Estimated by a model fitted to DFT

{"formula": "F-43m InP(110) on P4mm BaTiO3(110)", "xc": "ML-estimated r2SCAN+rVV10", "separation work [J m-2]": 1.2}